- Mo3Cu gate electrode on a-Al2O3: ML-r2SCAN (remark: a learned potential made the glass) work of separation W_sep without relaxation 1.78 J/m²
- largely disordered PtY on amorphous ZrO2: ML-r2SCAN (remark: a learned potential made the glass) work of separation W_sep without relaxation 4.14 J/m²
- AlCu gate electrode on a-HfSiO4: ML-r2SCAN (remark: a learned potential made the glass) work of separation W_sep without relaxation 1.01 J/m²
- Cd3Pd on amorphous SiO2: ML-r2SCAN (remark: a learned potential made the glass) work of separation W_sep without relaxation 0.13 J/m²
- Zr3Sn gate electrode on a-HfSiO4, with 7 O/nm² at the interface: ML-r2SCAN (remark: a learned potential made the glass) work of separation W_sep without relaxation 2.03 J/m²
- Pd3Ni gate electrode on a-ZrO2: ML-r2SCAN (remark: a learned potential made the glass) work of separation W_sep without relaxation 1.44 J/m²
- Tc3Ba on amorphous ZrO2: ML-r2SCAN (remark: a learned potential made the glass) work of separation W_sep without relaxation 2.30 J/m²
- Hf3Ca gate electrode on a-ZrO2: ML-r2SCAN (remark: a learned potential made the glass) work of separation W_sep without relaxation 3.55 J/m²
- InSn on amorphous Al2O3: ML-r2SCAN (remark: a learned potential made the glass) work of separation W_sep without relaxation 0.42 J/m²
- crystalline Rh3Ru gate electrode on a-Al2O3: ML-r2SCAN (remark: a learned potential made the glass) work of separation W_sep without relaxation 1.24 J/m²
- Cd gate electrode on a-HfO2: ML-r2SCAN (remark: a learned potential made the glass) work of separation W_sep without relaxation 0.47 J/m²
- Pd3Mn gate electrode on a-ZrO2: ML-r2SCAN (remark: a learned potential made the glass) work of separation W_sep without relaxation 1.30 J/m²